Surrogate-model predictions

## beta-silicon nitride, complex formed by an interstitial iron atom and substitutional bromine on the nitrogen site
estimated HSE06 results
remark: shallow levels aren't counted
(3+/2+) CTL above the VBM: 1.47 eV

## α-Al2O3 (R-3c), Si on Al's site next to interstitial Cu
ML-predicted HSE06 results
remark: shallow levels aren't counted
(0/2-) CTL above the VBM: 7.22 eV